Machine-learning estimates, not calculations

ML-estimated DFT-HSE06 run on monoclinic HfO2 [P21/c], Te on O's site next to interstitial C (remark: shallow levels aren't counted) finished: (2+/0) defect level above the top of the valence band = 2.97 eV
ML-DFT-HSE06 run on ordered Hf0.5Zr0.5O2 [Pc, no. 7], vacancy–tungsten complex (V_Hf–W_Hf), compositionally ordered alloy (remark: shallow levels aren't counted) finished: (4-/5-) defect level above the top of the valence band = 5.26 eV
ML-estimated DFT-HSE06 run on c-BAs, defect pair of a vanadium interstitial and antisite arsenic on the boron sublattice (remark: shallow levels aren't counted) finished: (2+/+) defect level above the top of the valence band = 0.46 eV
ML-DFT-HSE06 run on 3C-SiC [F-43m], Be on C's site next to Fe on C's site (remark: shallow levels aren't counted) finished: (0/-) defect level above the top of the valence band = 1.72 eV
ML-DFT-HSE06 run on α-Al2O3, chromium–germanium complex (Cr_i–Ge_Al) (remark: shallow levels aren't counted) finished: (3+/2+) defect level above the top of the valence band = 2.94 eV
estimated DFT-HSE06 run on GaAs, copper–scandium complex (Cu_i–Sc_Ga) (remark: shallow levels aren't counted) finished: (+/-) defect level above the top of the valence band = 1.33 eV
estimated DFT-HSE06 run on beta-Si3N4 [P63/m], interstitial Fe next to interstitial O (remark: shallow levels aren't counted) finished: (+/0) defect level above the top of the valence band = 1.66 eV
surrogate DFT-HSE06 run on monoclinic ZrO2, vacancy–nitrogen complex (V_Zr–N_O) (remark: shallow levels aren't counted) finished: (0/2-) defect level above the top of the valence band = 2.83 eV
ML-estimated DFT-HSE06 run on AlN, carbon–carbon complex (C_i–C_i) (remark: shallow levels aren't counted) finished: (4+/2+) defect level above the top of the valence band = 0.14 eV
ML-predicted DFT-HSE06 run on 2H-WSe2, vacancy–silicon complex (V_W–Si_W) (remark: shallow levels aren't counted) finished: (2-/3-) defect level above the top of the valence band = 1.3 eV
ML-estimated DFT-HSE06 run on ZnO, beryllium–germanium complex (Be_i–Ge_Zn) (remark: shallow levels aren't counted) finished: (2+/+) defect level above the top of the valence band = 2.18 eV
ML-estimated DFT-HSE06 run on Si, lithium–cobalt complex (Li_i–Co_i) (remark: shallow levels aren't counted) finished: (2+/+) defect level above the top of the valence band = 0.68 eV